Surrogate-model predictions

hexagonal cadmium sulfide (0001)B/4H-CdBr2(0001) [4H polytype] interface by estimated r²SCAN+rVV10 → separation work 0.3 J/m^2
tetragonal pentatungsten trisilicide (101)/cubic LaRh2(111) interface by estimated r²SCAN+rVV10 → separation work 3.46 J/m^2
hexagonal LaZn5(10-10)/bcc potassium(100) interface by estimated r²SCAN+rVV10 → separation work 0.94 J/m^2
rhombohedral PdCoO2(01-12)/cubic lithium chloride (100) interface by estimated r²SCAN+rVV10 (remark: this method failed a lab check: work of separation) → separation work 0.53 J/m^2
hexagonal niobium diboride (0001)/hexagonal scandium monotelluride (10-10) interface by estimated r²SCAN+rVV10 → separation work 1.66 J/m^2
cubic magnesium sulfide (100)/tetragonal barium peroxide (001) interface by estimated r²SCAN+rVV10 → separation work 1 J/m^2
tetragonal molybdenum dioxide (100)/cubic rubidium oxide (111) interface by estimated r²SCAN+rVV10 (remark: this method failed a lab check: work of separation) → separation work 0.72 J/m^2
cubic niobium monoxide (100)/cubic lead titanate (100) interface by estimated r²SCAN+rVV10 (remark: this method failed a lab check: work of separation) → separation work 3.01 J/m^2
tetragonal trinickel phosphide (110)/rock-salt PaAs(100) interface by estimated r²SCAN+rVV10 → separation work 2.53 J/m^2
tetragonal HfSiS(001)/fcc cobalt(111) interface by estimated r²SCAN+rVV10 → separation work 1.89 J/m^2
Fm-3m HgPo(110) on Pbcn Rh2S3(100) by estimated r²SCAN+rVV10 (remark: this method failed a lab check: work of separation) → separation work 1.06 J/m^2
CsCl-type SmRh(110)/tantalum nitride (10-11) [P-62m] interface by estimated r²SCAN+rVV10 → separation work 3.04 J/m^2
Cmcm ZrSi2(001) on Fm-3m YH2(111) by estimated r²SCAN+rVV10 → separation work 1.84 J/m^2
ε-Cu15Si4(110)/cubic sodium sulfide (110) interface by estimated r²SCAN+rVV10 (remark: this method failed a lab check: work of separation) → separation work 1.35 J/m^2
orthorhombic hafnium disilicide (010)/trigonal discandium carbide (01-11) interface by estimated r²SCAN+rVV10 → separation work 2.78 J/m^2
rhombohedral antimony triiodide (01-12)/cubic silver chloride (100) interface by estimated r²SCAN+rVV10 → separation work 0.37 J/m^2
zirconium carbide (001)/palladium(001) interface by estimated r²SCAN+rVV10 (remark: this method has passed no lab check, and failed one on pairs that react) → ideal work of separation (W_sep) 3.25 J/m^2
Sc-terminated scandium diboride (0001)/aluminum(111) interface by estimated r²SCAN+rVV10 (remark: this method has passed no lab check, and failed one on pairs that react) → ideal work of separation (W_sep) 2.75 J/m^2
fcc palladium(100)/antiperovskite Ti3AlN(100) interface by estimated r²SCAN+rVV10 → separation work 4.62 J/m^2
cubic trimolybdenum silicide (111)/α2-Ti3Al(0001) interface by estimated r²SCAN+rVV10 → separation work 4.17 J/m^2
hexagonal ruthenium(10-11)/hexagonal hafnium diboride (0001) interface by estimated r²SCAN+rVV10 → separation work 5.98 J/m^2
Pm-3m TmTl(111) on P6/mmm FeSn(10-10) by estimated r²SCAN+rVV10 → separation work 2.47 J/m^2
β′-TaRu(110)/monoclinic zinc tungstate (111) interface by estimated r²SCAN+rVV10 (remark: this method failed a lab check: work of separation) → separation work 2.39 J/m^2
cubic LaCd(100)/cubic lutetium monosulfide (100) interface by estimated r²SCAN+rVV10 → separation work 1.89 J/m^2
CrB-type tantalum monoboride (001)/tetragonal Na2HgO2(001) interface by estimated r²SCAN+rVV10 (remark: this method failed a lab check: work of separation) → separation work 2.44 J/m^2
hcp osmium(10-11)/orthorhombic SrSn(001) interface by estimated r²SCAN+rVV10 → separation work 2.47 J/m^2
cubic lithium sulfide (110)/tetragonal zinc fluoride (110) interface by estimated r²SCAN+rVV10 → separation work 0.71 J/m^2
tetragonal Nb4N5(100)/trigonal actinium oxide (0001) interface by estimated r²SCAN+rVV10 (remark: this method failed a lab check: work of separation) → separation work 2.16 J/m^2
Fm-3m Pb(111) on P63/mmc Mg(0001) by estimated r²SCAN+rVV10 → separation work 1.19 J/m^2
orthorhombic hafnium monosilicide (001)/scheelite calcium tungstate (112) interface by estimated r²SCAN+rVV10 (remark: this method failed a lab check: work of separation) → separation work 1.27 J/m^2
Cmcm ScGe(111) on Pnma Cr3C2(001) by estimated r²SCAN+rVV10 → separation work 3.43 J/m^2
monoclinic lead sesquioxide (100)/pyroxene-type BiGaO3(001) interface by estimated r²SCAN+rVV10 → separation work 0.67 J/m^2